The following values are all machine-learning estimates of the named functional's results, rather than calculations or measurements. Some random noise has been added.

The predicted interstitial binding energy (relative to the existing neutral cluster and a distant neutral interstitial, positive if bound) for the dopant-decorated vacancy Si2V in α-germanium after capturing Al at an interstitial site, using ML-estimated HSE06, is 5.49 eV.
If you need the binding energy E$_{b}$ (energy cost of separating the pair) for neutral defects for the phosphorus–zirconium complex ($\mathrm{P_{Si}}$–$\mathrm{Zr_{Si}}$) in zinc-blende SiGe (alloy with ordered site occupancy), ML-estimated HSE06 gives about 0.05 eV.
Entry for the B_i defect attached to the Be2V cluster in silicon: ML-estimated HSE06 interstitial trapping energy (energy before capture minus energy after, neutral charge states throughout) = about 4.4 eV.
With the ML-estimated HSE06 functional, the pairing energy (> 0 is attractive) for neutral pair from neutral constituents for barium replacing silicon complexed with hydrogen replacing germanium in zinc blende SiGe (ordered alloy structure) works out to 3.15 eV.
The value we adopt for the ML-estimated HSE06 E$_{b}$ for neutral pair from neutral constituents (energy cost of separating the pair) of In on Ge's site next to Sb on Ge's site in zinc-blende SiGe (F-43m, an ordered alloy) is 1.1 eV.
For a system consisting of a Be_Si-Ni_i pair in Si (silicon), the ML-estimated HSE06 binding energy for neutral pair from neutral constituents (energy released on pairing) is 2.00 eV.
ML-estimated HSE06 predicts the pairing energy (neutral pair from neutral constituents, isolated defects minus complex) for the palladium–zinc complex (Pd_Ge–Znᵢ) in diamond-cubic germanium (No. 227) to be 2.1 eV.
Based on ML-estimated HSE06, the binding energy for neutral pair from neutral constituents (energy cost of separating the pair) for a nearest-neighbor Sc_i–In_Ge pair in zincblende Si0.5Ge0.5 (F-43m, alloy in an ordered configuration) is estimated at about 1.9 eV.
This section concerns an extra O atom between lattice sites added to a dopant-vacancy complex of composition C2V in Si-I (remark: all defects neutral), whose interstitial-to-cluster binding energy in ML-estimated HSE06 is 2.8 eV.
If ML-estimated HSE06 is used for an extra Ni atom between lattice sites added to a single C3V defect in elemental silicon-I, the resulting capture energy (drop in energy on adding one neutral interstitial to the neutral cluster) is about 2.3 eV.
What does ML-estimated HSE06 give for the pair binding energy for neutral pair from neutral constituents (> 0 is attractive) of interstitial Au next to interstitial Ta in diamond-cubic Ge (Fd-3m)? 1.0 eV.
Property: binding energy (positive if they attract) (between neutral defects); system: B on Si's site next to interstitial Ta in zinc-blende SiGe (F-43m, an ordered alloy); ML-estimated HSE06 value: 1.7 eV.
